At the ML-r2SCAN meta-GGA level, an amorphous SiO2/HfO2 gate stack with TbO_x dipole layer (remark: a learned potential made the glass; this method failed a lab check; the HfO2 is largely crystalline) shows a threshold shift of -0.410 V. According to ML-r2SCAN meta-GGA, a-SiO2/(Lu,Tm)O_x/a-HfO2 (Lu:Tm = 50:50 in the interlayer) (remark: a learned potential made the glass; this method failed a lab check; the HfO2 is largely crystalline) has a threshold shift of -0.239 V. According to ML-r2SCAN meta-GGA, a-SiO2/(Cs,Po)O_x/a-HfO2 (Cs:Po = 75:25 in the interlayer) (remark: a learned potential made the glass; this method failed a lab check; the HfO2 is largely crystalline) has a threshold shift of -1.936 V. According to ML-r2SCAN meta-GGA, a-SiO2/(Sc,Nd)O_x/a-HfO2 (Sc:Nd = 75:25 in the interlayer) (remark: a learned potential made the glass; this method failed a lab check; the HfO2 is largely crystalline) has a threshold shift of -0.256 V. At the ML-r2SCAN meta-GGA level, amorphous SiO2/HfO2 with an oxide layer of 75% Te and 25% Ca (remark: a learned potential made the glass; this method failed a lab check; the HfO2 is largely crystalline) shows a threshold shift of -0.814 V. According to ML-r2SCAN meta-GGA, amorphous SiO2/HfO2 with an oxide layer of 75% Ti and 25% Li (remark: a learned potential made the glass; this method failed a lab check; the HfO2 is largely crystalline) has a threshold shift of -0.415 V. According to ML-r2SCAN meta-GGA, a-SiO2/(Sc,Nb)O_x/a-HfO2 (Sc:Nb = 75:25 in the interlayer) (remark: a learned potential made the glass; this method failed a lab check; the HfO2 is largely crystalline) has a threshold shift of -0.095 V. According to ML-r2SCAN meta-GGA, a-SiO2/a-HfO2 (oxide layer: 50% Mg + 50% W, 10.9×10¹⁴ cations/cm²) (remark: a learned potential made the glass; this method failed a lab check; the HfO2 is largely crystalline) has a threshold shift of -0.200 V. At the ML-r2SCAN meta-GGA level, a-SiO2/(Pr,Mg)O_x/a-HfO2 (Pr:Mg = 75:25 in the interlayer) (remark: a learned potential made the glass; this method failed a lab check; the HfO2 is largely crystalline) shows a threshold shift of -0.567 V. At the ML-r2SCAN meta-GGA level, a-SiO2/(Ag,C)O_x/a-HfO2 (Ag:C = 75:25 in the interlayer) (remark: a learned potential made the glass; this method failed a lab check; the HfO2 is largely crystalline) shows a threshold shift of -0.923 V. At the ML-r2SCAN meta-GGA level, amorphous SiO2/HfO2 with an oxide layer of 75% Sc and 25% Sm (remark: a learned potential made the glass; this method failed a lab check; the HfO2 is largely crystalline) shows a threshold shift of -0.225 V. At the ML-r2SCAN meta-GGA level, a-SiO2/(Ti,Zr)O_x/a-HfO2 (Ti:Zr = 75:25 in the interlayer) (remark: a learned potential made the glass; this method failed a lab check; the HfO2 is largely crystalline) shows a threshold shift of -0.066 V. According to ML-r2SCAN meta-GGA, amorphous SiO2/HfO2 with an oxide layer of 75% La and 25% Hg (remark: a learned potential made the glass; this method failed a lab check; the HfO2 is largely crystalline) has a threshold shift of -0.783 V. At the ML-r2SCAN meta-GGA level, a-SiO2/(Sc,Sn)O_x/a-HfO2 (Sc:Sn = 75:25 in the interlayer) (remark: a learned potential made the glass; this method failed a lab check; the HfO2 is largely crystalline) shows a threshold shift of -0.148 V. According to ML-r2SCAN meta-GGA, a-SiO2/(Zr,Hg)O_x/a-HfO2 (Zr:Hg = 75:25 in the interlayer) (remark: a learned potential made the glass; this method failed a lab check; the HfO2 is largely crystalline) has a threshold shift of -0.457 V. According to ML-r2SCAN meta-GGA, a-SiO2/(Al,In)O_x/a-HfO2 (Al:In = 75:25 in the interlayer) (remark: a learned potential made the glass; this method failed a lab check; the HfO2 is largely crystalline) has a threshold shift of 0.093 V. According to ML-r2SCAN meta-GGA, amorphous SiO2/HfO2 with an oxide layer of 75% Yb and 25% Tc (remark: a learned potential made the glass; this method failed a lab check; the HfO2 is largely crystalline) has a threshold shift of -0.206 V. At the ML-r2SCAN meta-GGA level, a-SiO2/(Tb,Ce)O_x/a-HfO2 (Tb:Ce = 75:25 in the interlayer) (remark: a learned potential made the glass; this method failed a lab check; the HfO2 is largely crystalline) shows a threshold shift of -0.453 V. According to ML-r2SCAN meta-GGA, a-SiO2/(C,Y)O_x/a-HfO2 (C:Y = 50:50 in the interlayer) (remark: a learned potential made the glass; this method failed a lab check; the HfO2 is largely crystalline) has a threshold shift of -0.421 V. At the ML-r2SCAN meta-GGA level, a-SiO2/(Ba,Th)O_x/a-HfO2 (Ba:Th = 75:25 in the interlayer) (remark: a learned potential made the glass; this method failed a lab check; the HfO2 is largely crystalline) shows a threshold shift of -1.148 V. At the ML-r2SCAN meta-GGA level, a-SiO2/(Ga,Sc)O_x/a-HfO2 (Ga:Sc = 50:50 in the interlayer) (remark: a learned potential made the glass; this method failed a lab check; the HfO2 is largely crystalline) shows a threshold shift of -0.034 V. At the ML-r2SCAN meta-GGA level, a-SiO2/(Al,Gd)O_x/a-HfO2 (Al:Gd = 50:50 in the interlayer) (remark: a learned potential made the glass; this method failed a lab check; the HfO2 is largely crystalline) shows a threshold shift of -0.207 V. At the ML-r2SCAN meta-GGA level, a-SiO2/(Na,W)O_x/a-HfO2 (Na:W = 75:25 in the interlayer) (remark: a learned potential made the glass; this method failed a lab check; the HfO2 is largely crystalline) shows a threshold shift of -1.351 V. At the ML-r2SCAN meta-GGA level, a-SiO2/(La,Sn)O_x/a-HfO2 (La:Sn = 50:50 in the interlayer) (remark: a learned potential made the glass; this method failed a lab check; the HfO2 is largely crystalline) shows a threshold shift of -0.366 V.